# Output of a DFT surrogate for known or invented materials (not first-principles results)

| Crystal | Space group | System | Functional | Remark | Result |
|---|---|---|---|---|---|
| a-Al₂O₃/PbRe interface, with 2 interfacial O atoms per nm² | - | - | ML-r2SCAN meta-GGA | a learned potential made the glass; this method failed a lab check | EWF 4.4 eV |
| LiCaY3Al4Pt4 | Pm | - | ML-r2SCAN meta-GGA | - | bulk elastic modulus 94 GPa |
| rhombohedral ZnIn₂GeO₆ | R3 | at 300 K | ML-r2SCAN meta-GGA | - | lattice thermal conductivity without isotope scattering 7 W m⁻¹ K⁻¹ |
| Mg₂GeO₄(111)/hexagonal CdS(112̄0) interface | - | - | ML-r²SCAN+rVV10 with HSE06 band edges | - | valence band offset (Mg₂GeO₄ relative to CdS) -1.7 eV |